Pd impurity in Ti at T = 850 K
functional: ML-r²SCAN
Gibbs free energy of grain boundary segregation: -0.32 eV